Surrogate-model predictions

[ML-estimated r2SCAN+rVV10] rhombohedral TlBiTe₂ (0001)/trigonal Nd₂O₂Se (0001) interface: work of separation = 0.29 J/m²